ML-r2SCAN meta-GGA predicts that Rb3La2YO6 [C2/m] has a mh of 3.20 mₑ.
ML-r2SCAN meta-GGA gives S as a dilute alloying solute in Pt [Fm-3m] a heat of solution with respect to the pure elemental solute of 1.76 eV.
ML-r²SCAN on a learned potential's paths predicts that N migration by the vacancy mechanism in AlZr4N3 [P63/mmc] (path: the easiest) has an activation barrier for hopping of 3.32 eV.
ML-r2SCAN meta-GGA gives the a-SiO2/a-HfO2 interface with In–Sm oxide interlayer (cation ratio 75:25) (remark: a learned potential made the glass; this method failed a lab check; the HfO2 is largely crystalline) a Vth change of -0.240 V.
ML-r²SCAN+rVV10 predicts that a two-layer Ta2MoTe6 slab (remark: this method failed a lab check) has a work of separation of 0.363 J/m^2.
ML-r²SCAN+rVV10 predicts that Ge28P8Se64 glass (remark: a learned potential made the glass) has a modulus of elasticity in tension of 15.5 GPa.
ML-r²SCAN+rVV10 predicts that Si0.5Ba0.34La0.16O1.58 glass (remark: a learned potential made the glass) has a density ρ of 4.37 g/cc.
ML-r2SCAN meta-GGA gives RbKTiO3 [P21/m] a mh of 5.6 mₑ.
an ML model of a dielectric-dependent hybrid with spin–orbit coupling gives the NaSbO3/Sr0.5Pb0.5TiO3 heterojunction on a (001) BiAlO3 substrate (remark: this method failed a lab check) a VBM of NaSbO3 relative to Sr0.5Pb0.5TiO3 of -2.17 eV.
ML-r²SCAN on a learned potential's paths gives O migration by the vacancy mechanism in Y3AlO6 [Ia-3] (charge: -2, path: the easiest) an activation barrier for hopping of 0.77 eV.
ML-r²SCAN+rVV10 predicts that MgO(001) covered by Nb(110) (remark: this method failed a lab check) has a work of separation of 0.89 J/m^2.
ML-HSE06, on the structure from r²SCANh predicts that Sr6BaHf(BO3)6 [P-1] has a HSE06 electronic dielectric constant of 2.91.
ML-r2SCAN meta-GGA predicts that K3NpO4(OH)2·3H2O [C2/c] has an optical permittivity ε_opt of 2.65.
ML-r²SCAN+rVV10 gives Hf0.56Ge0.44O2 glass (remark: a learned potential made the glass) a modulus of elasticity in tension of 106 GPa.
ML-GGA-PBEsol predicts that Hf2Zr3N3 [P-31m] has a resistivity ρ at 300 K of 41.6 μΩ cm.
ML-HSE06 with spin–orbit coupling predicts that the AlGaAs (56.25% Al)/InGaAs (50% In) heterojunction on a (001) In0.0625Ga0.9375As substrate (remark: this method failed a lab check) has a VBM of Al0.5625Ga0.4375As relative to In0.5Ga0.5As of -0.47 eV.
ML-r²SCAN+rVV10 gives a two-layer InSBr slab (remark: this method failed a lab check) a work of separation of 0.204 J/m^2.
ML-r2SCAN meta-GGA gives the RaLa4O7(101) surface [C2/c] (from the bulk band edges) an ionization energy of 4.62 eV.
ML-r2SCAN meta-GGA predicts that the silicon–titanium anti-site defect pair in Ti4SiC2 [Cmcm] (charge: 0) has a total energy change on exchanging the positions of two nearby atoms of 4.42 eV.
ML-r2SCAN meta-GGA predicts that a largely disordered Y3Pt/a-HfO2 stack (remark: a learned potential made the glass; this method failed a lab check) has a gate electrode EWF of 3.34 eV.
ML-r²SCAN on a learned potential's paths predicts that migration of the O interstitial in Re2O7 [Cmc21] (ion charge: 2, path: the easiest) has an activation barrier for hopping of 0.88 eV.
ML-HSE06 hybrid DFT predicts that the HgCN2(01-12) surface [R-3m] (from the bulk band edges) has an ionization energy of 6.26 eV.
ML-r²SCAN+U+rVV10 gives Li2AgUBr8 [P-1] a mh of 3.04 mₑ.
ML-HSE06 with spin–orbit coupling gives the InAlP (87.5% In)/In0.5625Ga0.4375As0.5Sb0.5 heterojunction on a (001) InP substrate (remark: this method failed a lab check) a CBM of In0.5625Ga0.4375As0.5Sb0.5 relative to In0.875Al0.125P of -0.20 eV.